| crystal | symmetry | theory | predicted VBM–CBM gap [eV] |
|---|---|---|---|
| Cs2MnSe3 | Cmcm | ML-rev-vdW-DF2 | 0.00 |